ML-r²SCAN with HSE06 band edges predicts that antisite Po on the Ge sublattice (Po_{Ge}) in Bi3Ge5PoO15(BO3) (P1) (remark: further charges may be stable) has a (+1/0) charge transition level above the VBM of 1.3 eV.

ML-HSE06 gives a F atom occupying a S lattice site (F_{S}) in hafnium tin sulfide HfSnS3 (Pnma) (remark: further charges may be stable) a (+1/0) charge transition level above the VBM of 1.7 eV.

an ML model of a dielectric-dependent hybrid + spin-orbit coupling gives the junction between β-In0.25Al0.75GaO3 and β-Ga0.5Al1.5O3 on β-Ga2O3(001) (remark: this method failed a lab check) a conduction band offset Ec(β-Al1.5Ga0.5O3) − Ec(β-Al0.75In0.25GaO3) of 0.8 eV.

ML-r2SCAN predicts that Sc2Pd2Bi intermetallic (P4/mbm) has a predicted VBM–CBM gap of 0.0 eV.

ML-HSE06 gives amorphous Si51Mg37Al12 oxide (remark: a learned potential made the glass) a predicted E_gap (incl. tail states) of 5.4 eV.

an ML model of a learned potential gives a-Ge–Si–Sb–Se (34 at.% Ge, 12 at.% Si, 25 at.% Sb and 29 at.% Se) a density ρ of 4.7 g/cm^3.

ML-r²SCAN+rVV10 predicts that Cs9Y2Th3Ga4S18 (C2/m) has a predicted VBM–CBM gap of 0.3 eV.

ML-r²SCAN+rVV10 gives GaSiCN (Pmm2) a predicted VBM–CBM gap of 1.6 eV.